Machine-learning estimates, not calculations

ML-r2SCAN+rVV10 run on Au(111) on Sn-ended CaSnO3(010) (orthorhombic perovskite structure) (remark: this method failed a lab check: a work of adhesion's change between two substrates) finished: interfacial work of separation = 1.12 J m⁻²
ML-r2SCAN+rVV10 run on film of α-Al(111) on orthorhombic Sr2Ge(010) (remark: this method failed a lab check: work of separation) finished: interfacial work of separation = 1.38 J m⁻²
ML-r2SCAN+rVV10 run on film of cubic YH2(111) on B1 NaI(100) (remark: this method failed a lab check: work of separation) finished: interfacial work of separation = 0.27 J m⁻²
ML-r2SCAN+rVV10 run on film of cubic ZrRh3(110) on tetragonal ZnSiAs2(110) (remark: this method failed a lab check: work of separation) finished: interfacial work of separation = 3.51 J m⁻²
ML-r2SCAN+rVV10 run on film of hexagonal Co(10-11) on hexagonal MgB2(10-11) finished: interfacial work of separation = 3.51 J m⁻²
ML-r2SCAN+rVV10 run on Im-3m Cs(100) on Pm-3m RuAl(110) finished: interfacial work of separation = 1.17 J m⁻²
ML-r2SCAN+rVV10 run on film of fcc Co(111) on foordite SnNb2O6(001) (remark: this method failed a lab check: work of separation) finished: interfacial work of separation = 1.55 J m⁻²
ML-r2SCAN+rVV10 run on film of NaTl-type LiGa(110) on monoclinic Co2Al9(001) finished: interfacial work of separation = 2.01 J m⁻²